Machine-learning estimates, not calculations

Pnma YFeO3 (100) with a Fm-3m Na2Te (110) overlayer was studied in ML-estimated r2SCAN+rVV10, where its work of separation equals 1.25 J/m².

the Au (111)–Al-terminated LiAlO2 (101) (γ-LiAlO2 structure) interface was studied in ML-estimated r2SCAN+rVV10 (remark: this method failed a lab check: a work of adhesion's change between two substrates), where its work of separation equals 0.82 J/m².

Within ML-estimated r2SCAN+rVV10, P-43m Cu3NbS4 (110) with a Pm-3n V3Ge (110) overlayer (remark: this method failed a lab check: work of separation) is found to have a work of separation of 3.09 J/m².

Within ML-estimated r2SCAN+rVV10, P4/mmm CuAu (001) with a Fm-3m Au (110) overlayer is found to have a work of separation of 3.34 J/m².